Values estimated by a neural network for possibly hypothetical materials.

According to ML-DFT (r2SCAN), SrRh2InSn (P-3m1) has a resistivity times mean free path of 16.4 ×10⁻¹⁶ Ω m².
At the ML-DFT (r2SCAN) level, CeAuO2 (Cmcm) shows a resistivity times mean free path of 45.3 ×10⁻¹⁶ Ω m².